Learned estimates of DFT results (not first-principles results)

Calculations on Ba2SiB4O10 (P21) with ML-r2SCAN shifted to the HSE06 gap yield an efficiency of an ideal solar cell 0.5 μm thick by direct absorption of 0.0 %. Calculations on NbCrBiO$_{6}$ (P1) with ML-r2SCAN shifted to the HSE06 gap yield an efficiency of an ideal solar cell 0.5 μm thick by direct absorption of 21.1 %.